At the ML-r²SCAN level, Al1 Ge3 Na3 S6 Sn1 [P-3m1, trigonal] shows an estimated bandgap of 0.7 eV.